# ML estimates for possibly hypothetical materials

According to ML-r2SCAN meta-GGA, amorphous Ge46Si15S27Te12 (remark: a learned potential made the glass) has an ε(0) of 16.4.
According to ML-r2SCAN meta-GGA, Pd2Ni3As (P4_332, #212) has a rigidity modulus of 49 GPa.
According to ML-r2SCAN+rVV10, non-crystalline 39.8TiO2·13.6Y2O3·23.9SiO2·22.7SnO2 (remark: a learned potential made the glass) has a mass density (ρ) of 4.50 g/cm³.
At the ML-r2SCAN meta-GGA level, La4Zn3In (Fm-3m, #225) shows a ΔHf of -0.39 eV atom⁻¹.
According to ML-r2SCAN+rVV10, RuAl2(001) covered by BeO(10-10) (remark: this method failed a lab check) has a work of separation of 0.97 J/m^2.
According to an ML model of a dielectric-dependent hybrid with spin–orbit coupling, Bi0.5Y0.5ScO3/LaSc0.25Al0.75O3 on K0.5Na0.5NbO3(001) (remark: this method failed a lab check) has a CBO (second layer relative to the first layer) of 0.86 eV.
At the ML-r2SCAN meta-GGA level, La5ScZn6 (Immm, #71) shows a Drude plasma frequency of 3.02 eV.
According to ML-r2SCAN meta-GGA, BaAl2O3(TeO3) (Pmn2_1, #31) has a ΔHf of -2.63 eV atom⁻¹.
According to ML-r2SCAN meta-GGA, a BaCuGe(0001) slab (P6_3/mmc, #194) has a WF of 1.46 eV.
According to ML-r2SCAN+rVV10, non-crystalline 65.5HfO2·10.5Al2O3·17.5SiO2·6.4Lu2O3 (remark: a learned potential made the glass) has a Young's modulus of elasticity of 131 GPa.
At the ML-r2SCAN+rVV10 with HSE06 band edges level, the hexagonal Co(0001)/GaAs(100) contact (remark: this method failed a lab check) shows an n-type Schottky barrier height of 1.04 eV.
According to an ML model of a dielectric-dependent hybrid with spin–orbit coupling, K0.5Ag0.5TaO3/KNbO3 on LaScO3(001) (remark: this method failed a lab check) has a CBO (second layer relative to the first layer) of -0.71 eV.
According to ML-r2SCAN meta-GGA, Lu3Zr2TiW3N13 (P-1) has a bulk modulus B0 of 155 GPa.
At the ML-r2SCAN+rVV10 with HSE06 band edges level, Pm-3m NdHg(111) on Fm-3m LiI(100) (remark: this method failed a lab check; 4f levels left out) shows an n-type Schottky barrier height of 1.65 eV.
At the ML-r2SCAN+rVV10 level, non-crystalline Ag5Ba4Se91 (remark: a learned potential made the glass) shows a Young's modulus of elasticity of 15.6 GPa.
At the ML-r2SCAN meta-GGA level, YGa6 on Si(111), with segregated Hf shows an interfacial energy of 0.11 J/m^2.
According to ML-r2SCAN with HSE06's shift, non-crystalline Ta8As20Te22S50 (remark: a learned potential made the glass; this method failed a lab check) has an estimated optical gap E_opt from Tauc extrapolation of 1.13 eV.
According to ML-DFT (PBEsol), ScPd2Sn (Fm-3m, #225) has a resistivity ρ at 300 K of 49 uOhm cm.
According to ML-r2SCAN meta-GGA, Zn6Hg3Pt3O14 (Imma) has an average linear thermal expansion coefficient at 300 K of 6.7 ppm/K.
At the ML model of a dielectric-dependent hybrid with spin–orbit coupling level, La0.5Y0.5Al0.25Sc0.75O3/CaSnO3 on GdScO3(001) (remark: this method failed a lab check) shows a CBO (second layer relative to the first layer) of -2.36 eV.
According to ML-r2SCAN with HSE06's shift, amorphous B70Mg22Ni8 oxide (remark: a learned potential made the glass; this method failed a lab check) has an estimated optical gap E_opt from Tauc extrapolation of 5.60 eV.
According to ML-r2SCAN+rVV10 with HSE06 band edges, Si3N4(10−10) (α-silicon nitride type) with a Pd(111) overlayer has an n-type Schottky barrier height of 4.43 eV.
According to ML-HSE06 hybrid DFT, CoTi16Br31 (R3m, #160) has an estimated E_gap of 1.42 eV.
At the ML-r2SCAN+rVV10 and HSE06 level, Rb2MnP2Se6 (P2_1/c, #14) shows a total (electronic + ionic) dielectric constant of 8.3.